At the ML-HSE06 level, cubic PuB$_{12}$ [Fm$\bar{3}$m] shows a predicted energy band gap of 0.00 eV. At the ML-r2SCAN+rVV10 level, InAl6Sb7 [Fd-3m] shows a hole effective mass of 0.43 m_e. At the ML-r²SCAN level, Y2Ag3In3 [P6/mmm] shows a bulk modulus of 76 GPa. At the ML-r²SCAN level, a neutral Sn vacancy in hexagonal PrAgSn [P6$_3$mc] (tin chemical potential at its upper limit) shows a formation enthalpy of 3.15 eV. According to ML-r²SCAN, the (111) surface of Fe5Ge2B [I4/mcm] has a specific surface energy of 1.37 J m-2. According to ML-r²SCAN, hexagonal GdZn$_3$Sn$_3$Ge$_2$ [P6$_3$/mmc] has a predicted energy band gap of 0.00 eV. At the ML-r2SCAN, quasi-harmonic to first order level, tetragonal HfMoTe [P4/nmm] shows a r²SCAN orientation-averaged coefficient of linear thermal expansion at 300 K of 10.9 ppm/K. According to ML-r2SCAN+rVV10, Ar(100) with a Rh(100) overlayer (remark: this method failed a lab check) has a W$_{sep}$ of 0.20 J m-2.